Estimated by a model fitted to DFT

{"compound": "P63/mmc V2AlC(0001) on P4/mmm Sr2Nb5O9(001)", "method": "surrogate r²SCAN+rVV10", "work of separation [J/m²]": 2.29}
{"compound": "tetragonal BaTiO3 (100)/InS (100)", "method": "surrogate r²SCAN+rVV10", "work of separation [J/m²]": 0.44}
{"compound": "fcc Co (111)/hexagonal MoS2 (0001)", "method": "surrogate r²SCAN+rVV10", "remark": "this method failed a lab check: work of separation", "work of separation [J/m²]": 1.27}
{"compound": "ZrSiS (001)/Co2FeSi (111)", "method": "surrogate r²SCAN+rVV10", "work of separation [J/m²]": 1.94}
{"compound": "BN (110) (zinc blende type)–Pd (001) interface", "method": "surrogate r²SCAN+rVV10", "remark": "this method failed its lab check", "work of separation [J/m²]": 1.85}
{"compound": "TiAl3 (001)/LiGa (100)", "method": "surrogate r²SCAN+rVV10", "work of separation [J/m²]": 2.13}
{"compound": "P21/m ZrTe3(001) on Cmmm Nb5B6(010)", "method": "surrogate r²SCAN+rVV10", "work of separation [J/m²]": 2.38}
{"compound": "Cs2HgO2 (110)/CaPtO3 (010)", "method": "surrogate r²SCAN+rVV10", "work of separation [J/m²]": 1.42}
{"compound": "Hf5Te4 (110)/Pd4S (110)", "method": "surrogate r²SCAN+rVV10", "work of separation [J/m²]": 2.55}
{"compound": "P63mc ZnS(10-10) [4H polytype] on Pnma BaH2(100)", "method": "surrogate r²SCAN+rVV10", "work of separation [J/m²]": 1.03}
{"compound": "ZrMo2 (111)/Os (10-11)", "method": "surrogate r²SCAN+rVV10", "work of separation [J/m²]": 6.34}
{"compound": "CoGe2 (110)/LaH2 (110)", "method": "surrogate r²SCAN+rVV10", "work of separation [J/m²]": 2.1}
{"compound": "NiSi (011)/PtSe2 (0001)", "method": "surrogate r²SCAN+rVV10", "work of separation [J/m²]": 1.01}
{"compound": "I4/mmm Mn2Au(103) on P21/c LaVO4(010)", "method": "surrogate r²SCAN+rVV10", "remark": "this method failed a lab check: work of separation", "work of separation [J/m²]": 1.24}
{"compound": "Bi2In4S9 (100)/NaErS2 (10-14)", "method": "surrogate r²SCAN+rVV10", "work of separation [J/m²]": 0.5}
{"compound": "Ni3C (01-12)/monoclinic HfO2 (10-1)", "method": "surrogate r²SCAN+rVV10", "remark": "this method failed a lab check: work of separation", "work of separation [J/m²]": 1.67}
{"compound": "In (110)/monoclinic BiVO4 (010)", "method": "surrogate r²SCAN+rVV10", "remark": "this method failed a lab check: work of separation", "work of separation [J/m²]": 0.62}
{"compound": "Ru (10-11)/GdVO4 (110)", "method": "surrogate r²SCAN+rVV10", "remark": "this method failed a lab check: work of separation", "work of separation [J/m²]": 1.55}
{"compound": "FeB-structured TiB (210)–Au (001) interface", "method": "surrogate r²SCAN+rVV10", "remark": "this method has passed no lab check, and failed one on pairs that react", "work of separation [J/m²]": 3.22}
{"compound": "HfO2 (111) (baddeleyite type)–Ce (001) interface", "method": "surrogate r²SCAN+rVV10", "remark": "this method failed a lab check: a work of adhesion's change between two substrates", "work of separation [J/m²]": 1.82}
{"compound": "Pm-3m FeCo(110) on Pnma BaCO3(001)", "method": "surrogate r²SCAN+rVV10", "remark": "this method failed a lab check: work of separation", "work of separation [J/m²]": 0.4}
{"compound": "LaRh (010)/NbSb2 (20-1)", "method": "surrogate r²SCAN+rVV10", "work of separation [J/m²]": 1.81}
{"compound": "fcc Co (100)/PtSi (100)", "method": "surrogate r²SCAN+rVV10", "work of separation [J/m²]": 3.59}
{"compound": "CoGe (001)/CuSe2 (010)", "method": "surrogate r²SCAN+rVV10", "work of separation [J/m²]": 2.05}